Properties predicted by machine learning for possibly hypothetical materials (not calculations):

Formula & Symmetry & Case & Method & Remark & Result \\
\hline
BiAlO3 & #62 & neutral vacancy on the O sublattice (V_O), O-rich limit & ML-DFT (r2SCAN) & - & formation energy 4.8 eV \\
Fr5K5BrCl9 & #3 & - & ML-r²SCAN+rVV10 & - & effective mass (holes) 5 mₑ \\
BaLiCrO3 & P21/m & - & ML-DFT (r2SCAN) & - & effective mass of electrons 2.1 mₑ \\
I41/amd Sn(101) on Fd-3m LuRh2(100) & - & - & ML-r²SCAN+rVV10 & this method failed a lab check & interface separation energy 3.0 J/m^2 \\
Sn6GeAs7 & #28 & - & ML-DFT (r2SCAN) & - & estimated band gap 0.0 eV \\
Cl in hcp Co at 800 K & - & - & ML-DFT (r2SCAN) & - & free energy of solute segregation to grain boundaries -1.1 eV \\
film of orthorhombic LaYO3(110) on hexagonal GaS(0001) & - & - & ML-r²SCAN+rVV10 & this method failed a lab check & interface separation energy 0.3 J/m^2 \\
NbTeAuI2 & Fm-3m & - & ML-r²SCAN+D4 & - & bulk modulus K 34 GPa \\
film of cubic Ba3SnO(110) on cubic MgPd(110) & - & - & ML-r²SCAN+rVV10 & this method failed a lab check & interface separation energy 1.0 J/m^2 \\
ZnSTe (Te fraction 0.9375)/In0.5Al0.5As0.5Sb0.5 interface, coherently strained to (001)-oriented Zn0.5Cd0.5Te & - & - & ML-HSE06 + spin-orbit coupling & this method failed a lab check & valence band offset ΔE_v (positive if lower in In0.5Al0.5As0.5Sb0.5) -0.2 eV \\
Bi(0001) on ZrO2(210) (polar orthorhombic hafnia structure) & - & - & ML-r²SCAN+rVV10 with HSE06 band edges & - & electron barrier height 2.2 eV \\
K2Al2CuAsS7 & #2 & T/K = 300 & ML-DFT (r2SCAN) & - & isotopically pure lattice thermal conductivity 0.8 W/m-K \\